## Ni3Au gate electrode on HfO2
ML-r²SCAN results
remark: a learned potential made the glass
rigid work of separation: 1.30 J/m^2

## AgK3Se2 in R-3c, no. 167, neutral missing Ag atom, Ag-rich
ML-r2SCAN+rVV10 results
defect formation energy: 1.38 eV

## Ni5Nb6Sr9As2O33 in P-3m1, no. 164
ML-r2SCAN+U results
m_h*: 2.95 m_0

## Ta12Ce3SbO36(100) surface in Cm, no. 8
ML-r²SCAN results
specific surface energy: 0.90 J/m^2